Estimated by a model fitted to DFT

estimated r²SCAN+rVV10 run on Rh(100) [Fm-3m]/LuRh2(111) [Fd-3m] finished: W_sep = 4.71 J/m2
estimated r²SCAN+rVV10 run on P63/mmc Pt2B(0001) on Fd-3m LaRh2(110) finished: W_sep = 3.4 J/m2